CoSi<sub>2</sub>(111)/ML PdSe<sub>2</sub> contact by ML-r²SCAN+rVV10 => ideal work of separation (unrelaxed) 2.1 J/m²
amorphous 88.2SiO<sub>2</sub>-7.5La<sub>2</sub>O<sub>3</sub>-4.3MgO (mol%) by ML-r2SCAN (remark: a learned potential made the glass) => energy of formation per atom -3.0 eV atom⁻¹